| Compound | Space group | Functional | Predicted band gap [eV] |
|---|---|---|---|
| C10H10N8 | P21/c | ML-r2SCAN | 2.9 |